Estimated by a model fitted to DFT

crystal	method	remark	W$_{sep}$ [J/m²]
LaGa$_2$(10$\bar{1}$1) with a hafnium(10$\bar{1}$1) overlayer	estimated r²SCAN+rVV10	-	2.75
P4/mmm TaRu(101) on Fm-3m Cu(100)	estimated r²SCAN+rVV10	-	4.02
lithium fluoride (100) with a Cr$_5$B$_3$(101) overlayer	estimated r²SCAN+rVV10	this method failed a lab check: work of separation	0.65
Ca$_4$As$_2$O(101) with a MgAg(111) overlayer	estimated r²SCAN+rVV10	this method failed a lab check: work of separation	1.33
Fm-3m YSe(100) on Fm-3m Ag(100)	estimated r²SCAN+rVV10	-	1.26
bismuth diselenide (10$\bar{1}$) with a Ti$_4$O$_5$(100) overlayer	estimated r²SCAN+rVV10	this method failed a lab check: work of separation	2.27
scandium dodecaboride (100) with a scandium monoselenide (100) overlayer	estimated r²SCAN+rVV10	-	2.28
Pt$_3$Sn(111)/Mo-terminated trimolybdenum silicide (001) (A15 structure) interface	estimated r²SCAN+rVV10	this method has passed no lab check, and failed one on pairs that react	3.6
Pm-3m FeCo(110) on Cmce Ga(111)	estimated r²SCAN+rVV10	-	3.46
TaRu(101) with an iron rhodium (100) overlayer	estimated r²SCAN+rVV10	-	4.11
lanthanum yttrium oxide (001) with a SnF$_3$(110) overlayer	estimated r²SCAN+rVV10	-	1.17
titanium hydride (101) with a lead(111) overlayer	estimated r²SCAN+rVV10	-	1.12
Fm-3m TaN(100) on Pmc21 AlGaN2(010) [wurtzite (10-10)]	estimated r²SCAN+rVV10	this method failed a lab check: work of separation	2.59
thorium mononitride (110) with a scandium diboride (11$\bar{2}$0) overlayer	estimated r²SCAN+rVV10	-	2.28
P63/mmc Ru(0001) on P63/mmc Ti3Al(0001)	estimated r²SCAN+rVV10	-	5.56
Sr$_2$Ru$_3$O$_{10}$(100) with a tungsten disilicide (001) overlayer	estimated r²SCAN+rVV10	-	2.61
Nb$_2$AlC(0001) with a molybdenum monoboride (001) overlayer	estimated r²SCAN+rVV10	-	5.68
magnesium titanate (0001) with a cubic carbon(111) overlayer	estimated r²SCAN+rVV10	-	0.1
ruthenium diantimonide (101) with a Ta$_5$B$_6$(010) overlayer	estimated r²SCAN+rVV10	this method failed a lab check: work of separation	2.83
ScPdSb(110) with a Ti$_2$InN(10$\bar{1}$0) overlayer	estimated r²SCAN+rVV10	this method failed a lab check: work of separation	1.36
Mn$_5$Ge$_3$(10$\bar{1}$0) with a niobium ditelluride (10$\bar{1}$) overlayer	estimated r²SCAN+rVV10	-	0.89
RbNdS$_2$(10$\bar{1}$4) with a nickel diantimonide (010) overlayer	estimated r²SCAN+rVV10	this method failed a lab check: work of separation	0.41
I4/mcm Pt3Ge(101) on R-3m Ti5Al2C3(0001)	estimated r²SCAN+rVV10	-	5.14
sodium azide (11$\bar{2}$0) with an Al$_5$C$_3$N(0001) overlayer	estimated r²SCAN+rVV10	-	0.44
titanium(0001)/titanium dioxide (101) (anatase structure) interface	estimated r²SCAN+rVV10	this method failed a lab check: a work of adhesion's change between two substrates	3.26
ditellurium pentoxide (001) with a CaGa$_4$O$_7$(100) overlayer	estimated r²SCAN+rVV10	-	1.11
rubidium hexachloroplatinate (111) with a Ba$_2$NF(0001) overlayer	estimated r²SCAN+rVV10	-	0.56
I4/mmm TiGa3(112) on Pnma GdScO3(100)	estimated r²SCAN+rVV10	this method failed a lab check: work of separation	1.57
zinc tin arsenide (110) with an iron carbide (010) overlayer	estimated r²SCAN+rVV10	this method failed a lab check: work of separation	2.44
scandium fluoride (110) with a tin(100) overlayer	estimated r²SCAN+rVV10	this method failed a lab check: work of separation	0.24
yttrium scandate (001) with a RbLaO$_2$(10$\bar{1}$4) overlayer	estimated r²SCAN+rVV10	-	0.98
dicalcium stannide (001) with a titanium(10$\bar{1}$0) overlayer	estimated r²SCAN+rVV10	this method failed a lab check: work of separation	1.91